Estimates, from a fitted model

For each compound: ML-estimated band gap [eV]; ML-estimated Debye temperature Θ_D [K]; ML-estimated highest optical mode frequency [cm^-1]
Tl0.68In0.8Ge0.32Se2 | 1.86, 150, 260
Cu2.07Zn1.06Ge0.817Sn0.043Si0.1Se4 | 1.42, 270, 340
Ca0.2Ti1.8In2O7 | 3.63, 530, 798
AlKSe2 | 3.54, 190, 406
WS0.7O1.3 [P63/mmc] | 1.94, 320, 682
LuIn3Se6 | 1.35, 190, 229
Gd2B(AsO4)3 | 5.42, 400, 1040
SbSe2 | 1.16, 170, 254
orthorhombic HoP4.25As0.75O14 [Pnma] | 6.35, 450, 1324
Rb2NaInCl6 | 4.65, 200, 304
monoclinic Nd3Sc13O24 [C2] | 5.64, 600, 695
Rb3Tb2F9 | 9.40, 250, 476
Cs3Sb0.63Bi1.37Br9 | 2.43, 120, 204
Rb2PtO2 | 2.05, 240, 518
Al0.05In0.95Te | 0.50, 160, 190
NdMoN3 | 1.16, 430, 866
In0.95Ga0.05Sb0.467P0.533 | 0.57, 240, 318
Ba9Ce3GeIr3O19 | 2.01, 290, 687
CsCdSbS3 | 2.47, 160, 346
La4NSe0.12S2.88Cl3 | 3.42, 250, 473
ScVS2O8 | 2.77, 400, 1238
ZrSSb0.1Te0.9 | 0.50, 210, 327
SrAg2SnS4 | 1.59, 200, 352
HMnO4 | 1.99, 280, 1833